Neural-network predictions for possibly hypothetical materials (not first-principles results):

Task: estimate the ML-r2SCAN meta-GGA result for Ta5Mo4Pt [P4/mmm].
Answer: bulk modulus of elasticity 245 GPa